Approximate values from a learned model for possibly hypothetical materials

Crystal; Space group; Case; Functional; Remark; Result
Rb2SiTeSe2; #12; (131) surface; ML-BEEF-vdW, on RPBE's structures; -; E_ads of CO (BEEF-vdW) -0.16 eV
Pu10Sc3Te3; P-62m; (0001) surface; ML-RPBE; -; E_ads(O) from RPBE -2.87 eV
GaAs–GaAs0.6875P0.3125 heterointerface on a (110) InP substrate; -; -; ML-HSE06 with spin–orbit coupling; this method failed a lab check; ΔEv (GaAs relative to GaAs0.6875P0.3125) 0.06 eV
CaNiGe5Te5S3; #143; -; ML-r²SCAN+rVV10; -; mh* 0.68 mₑ
ordered Mg0.25Zn0.75S; #215; (100) surface, from the bulk band edges; ML-r²SCAN; -; E_vac − E_VBM 6.04 eV
Hf2Si2SnGeO12; #204; (211) surface; ML-r²SCAN; -; surface energy per unit area 1.44 J m⁻²
CeGe7O16; P1; -; ML-r²SCAN; -; B0 23.4 GPa
YSc0.75In0.25O3–La0.5Bi0.5Sc0.5In0.5O3 heterointerface on a (001) SrZrO3 substrate; -; -; an ML model of a dielectric-dependent hybrid with spin–orbit coupling; this method failed a lab check; ΔEv (YSc0.75In0.25O3 relative to La0.5Bi0.5Sc0.5In0.5O3) -0.63 eV
P4/nmm ZrSiS(001) on Pnma SnS(100); -; -; ML-r²SCAN+rVV10 with HSE06 band edges; this method failed a lab check; Schottky barrier height for electrons 1.07 eV
Ir3Zn5; #38; (210) surface; ML-r²SCAN; -; surface energy per unit area 1.60 J m⁻²
rubidium tin trichloride (RbSnCl3); #161; (11-20) surface; ML-r²SCAN+rVV10; -; E_vac − E_VBM 6.05 eV
K4NiAs2; #166; (0001) surface, from the bulk band edges; ML-HSE06; -; E_vac − E_VBM 2.49 eV
SrGaO(BO3); #37; -; ML-r²SCAN; -; static dielectric constant κ 7.4
NbY/amorphous SiO2 interface; -; -; ML-r²SCAN; "a learned potential made the glass; this method failed a lab check"; EWF 3.18 eV
Sr3Li6In3Sn8RuAu3; #189; -; ML-r²SCAN; -; free-carrier plasma frequency 3.51 eV
orthorhombic Si2N2O(010)/cubic Mg2Sn(110); -; -; ML-r²SCAN+rVV10 with HSE06 band edges; -; ΔEv (Si2N2O relative to Mg2Sn) -3.44 eV